Approximate values from a learned model for materials that may not exist.

We ran ML-r²SCAN on a (100) slab of Na2YSi3Bi3O15 (Pc) (from the bulk band edges) and found that its E_vac − E_VBM is 6.12 eV. We ran ML-HSE06 on the (230) surface of NaLaScTaO6 (Pc) (from the bulk band edges) and found that its E_vac − E_VBM is 7.33 eV. We ran ML-HSE06 on a (1-11) slab of BiMgS5Sb (P-1) (from the bulk band edges) and found that its E_vac − E_VBM is 6.43 eV. When a (10-1) slab of Ga4Sr3O9 (P21/c) (from the bulk band edges) is calculated with ML-HSE06, the E_vac − E_VBM is 6.81 eV. When the (0001) surface of K3Nb3O6(BO3)2 (P31m) (from the bulk band edges) is calculated with ML-r²SCAN, the E_vac − E_VBM is 5.97 eV. We ran ML-HSE06 on a (010) slab of Ga3LuO6 (Pnn2) (from the bulk band edges) and found that its E_vac − E_VBM is 8.82 eV. We ran ML-HSE06 on a (010) slab of TlBSe3 (Cc) (from the bulk band edges) and found that its E_vac − E_VBM is 5.30 eV. When the (111) surface of Na2TiCl6 (Fm-3m) (from the bulk band edges) is calculated with ML-r2SCAN+rVV10, the E_vac − E_VBM is 7.46 eV.